According to ML-BEEF-vdW, on RPBE's structures, a (112)-oriented LaNi12 surface (space group I4/mmm) has a BEEF-vdW adsorption energy of OH of -0.9 eV. According to ML-BEEF-vdW, on RPBE's structures, the (02-21) surface of U2Fe3Co (space group R-3m) has an adsorption energy ΔE_Cl calculated with the BEEF-vdW functional of -2.0 eV.